ErSb on a Si(111) substrate, with Be segregation by ML-r2SCAN with HSE06 band edges (remark: this method failed a lab check; 4f levels left out) -> n-type Schottky barrier height 0.47 eV